Surrogate-model predictions

ML-estimated r2SCAN+rVV10 predicts that Be(0001) on a BaWO4(001) substrate (remark: this method failed a lab check: a work of adhesion's change between two substrates) has an interfacial cleavage energy of 0.52 J/m^2.
ML-estimated r2SCAN+rVV10 predicts that Fm-3m Yb(100) on P-3m1 TiTe2(0001) has a work of separation (WoS) of 1.58 J/m^2.
ML-estimated r2SCAN+rVV10 predicts that RuAl(110) on an OsB2(110) substrate (remark: this method has passed no lab check, and failed one on pairs that react) has an interfacial cleavage energy of 4.34 J/m^2.
ML-estimated r2SCAN+rVV10 predicts that the tetragonal Cr5B3(101)/fluorite-type DyH2(110) interface has a work of separation (WoS) of 2.99 J/m^2.
ML-estimated r2SCAN+rVV10 gives the 1T-PdTe2(0001)/cubic FeNi3(100) interface a work of separation (WoS) of 2.4 J/m^2.
ML-estimated r2SCAN+rVV10 predicts that the tetragonal Zr3Te(110)/L10 NbIr(100) interface has a work of separation (WoS) of 5.75 J/m^2.
ML-estimated r2SCAN+rVV10 gives the tetragonal InBi(102)/hexagonal Mg(10-10) interface a work of separation (WoS) of 0.98 J/m^2.
ML-estimated r2SCAN+rVV10 predicts that the orthorhombic HfTe5(010)/tetragonal Ga2Te5(100) interface (remark: this method failed a lab check: work of separation) has a work of separation (WoS) of 0.2 J/m^2.